La3Co4Ge16 in I4/mmm
functional: ML-r2SCAN
R at λ = 450 nm: 56.0 %

ordered Ir2Mg0.5Zn2.5 in P4/mmm
functional: ML-r2SCAN
R at λ = 450 nm: 50.6 %

Sr2Ag3Pt6 in P-62m
functional: ML-r2SCAN
R at λ = 450 nm: 51.3 %

MoInSb in I4mm
functional: ML-r2SCAN
R at λ = 450 nm: 55.6 %

Ca2YIn9 in P4/mmm
functional: ML-r2SCAN
R at λ = 450 nm: 75.7 %

U3Ti12Al4N17 in P-1
functional: ML-r2SCAN
R at λ = 450 nm: 38.7 %

Ho2Ni2Sn in P4/mbm
functional: ML-r2SCAN
R at λ = 450 nm: 51.7 %

Mg2Pd3Ga in Cmmm
functional: ML-r2SCAN
R at λ = 450 nm: 41.3 %

ZnGe2 in C2/c
functional: ML-r2SCAN
R at λ = 450 nm: 53.8 %

Zr4Zn15Cd6Ag in P3
functional: ML-r2SCAN
R at λ = 450 nm: 56.8 %

HfZrTi in Pnma
functional: ML-r2SCAN
R at λ = 450 nm: 57.1 %

Mg10Zn3Fe3 in P-62m
functional: ML-r2SCAN
R at λ = 450 nm: 70.9 %